Neural-network predictions (not first-principles results).

Calculations on V2B3 on AlGaN2(10-10) with ML-r2SCAN yield an interface energy of 2.52 J/m². With ML-r2SCAN, we obtain for the PdCoO2/InAs (110) interface an interface energy of -1.38 J/m². Calculations on the LaRh2/InAlAs2 (110) interface with ML-r2SCAN yield an interface energy of -0.10 J/m². Calculations on the PtSn4/6H-SiC (0001) interface with ML-r2SCAN yield an interface energy of 1.56 J/m².